All values below are estimates from a machine-learned model of what the named method would give, not calculations or measurements. Some random noise has been added.

The ML-predicted r2SCAN prediction for the relaxed separation work (lower of the values for leaving the impurity on the film or on the substrate) of the Pt(111)/CaF2(111) (fluorite type) interface after the addition of an amount of Al equivalent to 0.69 ML (remark: not checked against measurements) is 0.1 J/m2.
The ML-predicted HSE06 E_b (energy released on pairing) for neutral defects for the S–La complex (S_i–La_Ge) in germanium is 1.9 eV.
The ML-predicted r2SCAN number for the relaxed separation work (lower of the values for leaving the impurity on the film or on the substrate) of the interface between TiN(001) and BaO-ended BaTiO3(001) (cubic perovskite type) containing 3.8 S atoms per square nanometre (remark: not checked against measurements) is 0.3 J/m2.
Turning to the Au(111)/Co-ended CoSi(111) (FeSi type) interface after the addition of 5.0e14 C atoms per square centimetre (remark: not checked against measurements), the ML-predicted r2SCAN work of separation (relaxed, with the impurity staying on whichever surface gives the lower energy) amounts to about 1.7 J/m2.
Note on a vacancy with one B and one Sb on neighbouring lattice sites in germanium: overall cluster binding energy (all species neutral, positive when more stable than the fully separated parts) with ML-predicted HSE06 is about 1.7 eV.
Note that the ML-predicted r2SCAN bulk-to-interface transfer energy (dopant energy at the best interface site minus that in the semiconductor) for the H_i defect at the buried interface of YSb-covered Ge(100) (remark: an idealized interface) is -1.0 eV.
Evaluating the solute segregation energy (energy with the dopant at its preferred interface site less that with it in the semiconductor) for an extra H atom between lattice sites at the Mg/Ge(100) interface (remark: an idealized interface) with ML-predicted r2SCAN gives about -1.2 eV.
ML-predicted HSE06 puts the E<sub>bind</sub> (isolated defects minus complex) for neutral defects for Cl on O's site next to interstitial H in cubic Y2O3 (Ia-3) at 0.7 eV.
Within the ML-predicted HSE06 approximation, the binding energy (positive if they attract) (between neutral defects) for a pair made of an O-site vacancy and interstitial Sc (V<sub>O</sub>–Sc<sub>i</sub>) in monoclinic gallium oxide takes the value 0.5 eV.
The ML-predicted HSE06 prediction for the pair binding energy (positive if bound) for neutral defects of the Ru_i–Pt_Si pair in zinc-blende GeSi (No. 216, ordered alloy structure) is 1.4 eV.
With the ML-predicted HSE06 functional, the pair binding energy (neutral defects, positive means attraction) for Mo on Si's site next to Zr on Si's site in HfSiO4 (I41/amd) works out to 0.5 eV.
The ML-predicted HSE06 number for the total complex binding energy (summed formation energies of the neutral constituents minus that of the neutral cluster) of the vacancy-dopant cluster B2Ga2V in Si (silicon) is 3.6 eV.
If you need the segregation energy per atom (most stable interface position minus a position inside the semiconductor) for an extra Cl atom between lattice sites at the interface that Si(100) forms with Ga (remark: an idealized interface), ML-predicted r2SCAN gives -3.8 eV.
For a system consisting of Co(0001) on Al-ended V2AlC(0001) (211 MAX type) with N at 6.0 atoms per nm² between them (remark: not checked against measurements), the ML-predicted r2SCAN impurity-modified work of separation is 3.4 J/m2.
Within ML-predicted r2SCAN, the work of separation after relaxation for V-ended VB2(0001) (aluminium diboride type) coated with Cd(0001), with N at 0.57 monolayer coverage at the boundary (remark: not checked against measurements) comes to about 0.9 J/m2.
What does ML-predicted HSE06 give for the pairing energy (neutral defects, positive means attraction) of a scandium–sodium defect pair (Sc$_\text{i}$–Na$_\text{i}$) in monoclinic HfO$_{2}$? about 0.3 eV.
